Rough figures, taken from calculations and perturbed at random

{"compound": "monoclinic hafnium dioxide", "space_group": "P2_1/c", "system": "complex of a magnesium-on-hafnium substitution and an yttrium-on-hafnium substitution", "method": "approximate HSE06", "complex binding energy (positive means attraction) for neutral pair from neutral constituents [eV]": 0.6}